We used a machine-learned model to estimate what the named method would give for every value below; these are not calculations or measurements. Some random noise has been added.

In this work, the segregation energy (negative when the best interface site is more stable than a site inside the semiconductor) for a substitutional Al atom where LaSi meets Ge(110) (remark: an idealized interface) at the ML-estimated r²SCAN level is -0.08 eV.
The ML-estimated r²SCAN data give the solute segregation energy (energy with the dopant at its preferred interface site less that with it in the semiconductor) for Zr at an interstitial site placed at the a-Al2Ti2O7-on-Si(001) interface (remark: an idealized interface; a learned potential made the glass) as -1.1 eV.
The segregation energy (best interface site versus semiconductor bulk, negative values favour pile-up) for the YIr2/Ge(110) heterointerface hosting Al on a host lattice site (remark: an idealized interface), according to ML-estimated r²SCAN, is -0.7 eV.
Within ML-estimated HSE06, the complex binding energy (neutral defects, isolated defects minus complex) for the (Li_i + Ni_i) complex in cubic GaAs comes to about 0.7 eV.
Within the ML-estimated HSE06 approximation, the E_bind for neutral defects (positive = bound) for the gold-carbon pair (Auᵢ–Cᵢ) in zinc-blende BAs takes the value about 1.8 eV.
Using ML-estimated r²SCAN, we find that the interfacial segregation energy for an extra Zr atom between lattice sites at an interface site in the La (fcc)/Si(111) stack (remark: an idealized interface) is -2.4 eV.
The binding energy for neutral pair from neutral constituents (positive if bound) obtained with ML-estimated HSE06 for Fe at the Be position next to As at the O position (Fe_Be–As_O) in wurtzite BeO is 7.0 eV.
Entry for the (Zn_i + Pt_i) complex in α-SnO (P4/nmm): ML-estimated HSE06 Eb for neutral defects (positive if bound) = 1.7 eV.
Checked the ML-estimated r²SCAN interfacial work of separation (both surfaces relaxed, impurity retained by the one that binds it more strongly) for the In(101)/fluorite-type BaF2(111) junction incorporating 9.1 atoms/nm² of S (remark: not checked against measurements) and got 0.15 J/m².
The ML-estimated r2SCAN+rVV10 work of adhesion (energy per area to part the interface into relaxed surfaces, leaving the impurity where the energy is lower) for an interface holding a sheet density of 1.1e15 F atoms per cm² between Cu3Au(111) and TiSi2(111) (C49 type) (remark: this method has passed no lab check, and failed one on pairs that react) is 0.6 J/m².
The ML-estimated HSE06 complex binding energy (neutral defects, > 0 is attractive) for Bi on O's site next to F on O's site in alpha-quartz GeO2 (P3121) is 2.5 eV.
Result for the Rh(111)-on-calcite-type CaCO3(10-14) interface carrying H at a dose of 1.1e15 cm^-2 (remark: not checked against measurements), ML-estimated r²SCAN level, relaxed work of separation (cost per unit area of detaching the film, with the impurity on the more favourable face): 0.15 J/m².
The ML-estimated HSE06 number for the vacancy-dopant cluster binding energy (amount by which the neutral cluster lies below all its isolated neutral parts) of a vacancy decorated with two Ga on adjacent substitutional sites in diamond-cubic Ge (Fd-3m) is 1.3 eV.
The ML-estimated HSE06 result for the binding energy Eb (neutral pair from neutral constituents, positive if bound) of Be on Zn's site next to Te on O's site in InGaZnO4 (P2/m, an ordered alloy) is 1.2 eV.
For a defect pair of interstitial F and an As dopant on an O site in cubic Sc2O3, the binding energy E_b (neutral pair from neutral constituents, positive means attraction) at the ML-estimated HSE06 level of theory is 1.26 eV.
Going by ML-estimated HSE06, the E_bind (energy released on pairing) for neutral defects for the (Re_Si–Nb_i) defect complex in diamond cubic Si should be 2.06 eV.
In this work, the binding energy (positive if they attract) (between neutral defects) for S on O's site next to interstitial vanadium in ZrSiO4 (I41/amd) at the ML-estimated HSE06 level is 0.4 eV.
